Predictions of a model fitted to DFT for possibly hypothetical materials:

[ML-r²SCAN and r²SCAN+rVV10] triclinic KRbY2Cd2S6 (space group P-1, #2): real part of the refractive index = 2.15
[ML-r2SCAN meta-GGA] monoclinic Li15Al4NiSb2Br3O30 (space group P2_1/c, #14): real part of the refractive index = 1.86
[ML-r2SCAN meta-GGA] monoclinic CaW2O5 (space group P2_1/c, #14): real part of the refractive index = 2.74
[ML-HSE06 hybrid DFT] monoclinic tricalcium tungstate (Ca3WO6) (space group C2/m, #12): real part of the refractive index = 1.94
[ML-HSE06 hybrid DFT] Zn2GeO4 (space group I41/amd): real part of the refractive index = 1.90
[ML-r²SCAN+U and HSE06] trigonal Mn4Nb6CoO22 (space group P-3, #147): real part of the refractive index = 2.33
[ML-HSE06 hybrid DFT] monoclinic Ba3Nb2VSb3S18 (space group C2/c, #15): real part of the refractive index = 2.53
[ML-r²SCANh, of the electrons alone, at long wavelengths] CaTiO2F2 (space group Pc): real part of the refractive index = 1.88
[ML-HSE06 hybrid DFT] trigonal RbNiIO6 (space group P312, #149): real part of the refractive index = 1.95
[ML-HSE06 hybrid DFT] rhombohedral LaBi3O6 (space group R-3, #148): real part of the refractive index = 2.20
[ML-HSE06 hybrid DFT] NiAuF6 (space group C2/c): real part of the refractive index = 1.87
[ML-HSE06 hybrid DFT] K2PbBr6 (space group P21/c): real part of the refractive index = 1.92
[ML-r2SCAN meta-GGA] BaSr7Ga8As8O8 (space group C2221): real part of the refractive index = 2.61
[ML-HSE06 hybrid DFT] orthorhombic Ba2SeS (space group Pmn2_1, #31): real part of the refractive index = 2.13
[ML-r2SCAN meta-GGA] orthorhombic Ba3NbAlMo2O12 (space group Pmn2_1, #31): real part of the refractive index = 2.33
[ML-r²SCAN and r²SCAN+rVV10] Ga2S3 (space group P21/c): real part of the refractive index = 2.23